Formula; Symmetry; Theory; Bulk modulus B_0 [GPa]
Bi2Ta3S6; P63/mcm; ML-r2SCAN+rVV10; 76
IrMnRe2O8; Cmmm; ML-r2SCAN+U; 234
ZnCu2Ag6; P-31m; ML-DFT-r2SCAN; 112
K8As2Se; P2/c; ML-r2SCAN+rVV10; 15